Th2Al9Zn4Cu6Si (P-3m1) by ML-r²SCAN => vF,rms 6.4 ×10⁵ m/s
Y2AlNi2GeAu6 (Imm2) by ML-r²SCAN => vF,rms 4.8 ×10⁵ m/s
Sc3Pt4Ba4 (Immm) by ML-r²SCAN => vF,rms 2.7 ×10⁵ m/s
Rh2IrPtGe2 (P4mm) by ML-r²SCAN => vF,rms 4.6 ×10⁵ m/s